Estimated by a model fitted to DFT

According to estimated r2SCAN+rVV10, Pm-3m NbRh3(111) on R-3c AlF3(0001) (remark: this method failed a lab check: work of separation) has a W_sep of 1.12 J/m2. At the estimated r2SCAN+rVV10 level, Pm-3m MgAg(110) on I4/mmm Sr2TiO4(001) (remark: this method failed a lab check: work of separation) shows a W_sep of 0.78 J/m2.